GeC in F-43m, No. 216 / ML-DFT-r2SCAN / largest harvesting figure: 0.04 GPa
BaLuAgTe₂S in P-3, No. 147, at 300 K / ML-r²SCAN+rVV10 / tunnelling percent of conductivity: 8.0
Sn₂YInS₅ in Cmc2₁, No. 36 / ML-r²SCAN+rVV10 and r²SCAN / highest polar longitudinal frequency: 349 cm-1
Pt5ZnP in P4/mmm / ML-DFT-r2SCAN / elastic constant (C12): 219 GPa
NdMgMnAu₄ in P4mm, No. 99 / ML-DFT-r2SCAN / reflectance (450 nm): 53.6 %
Mn₂FeMoO₆ in P1, No. 1, at 300 K / ML-r²SCAN+U / lattice thermal conductivity: 4.0 W/(m K)
Ra₂LaRuO₆ in C2/m, No. 12 / ML-SCAN / largest atomic moment: 1.56 μB
Zr₇Al in Fm-3m, No. 225 / ML-DFT-r2SCAN / wavelength (dip in reflectance): 490 nm